1. cubic In$_7$RhMnO$_8$ in F-43m, no. 216: ML-r2SCAN+U and HSE06 largest thickness coupling k2 0.79 %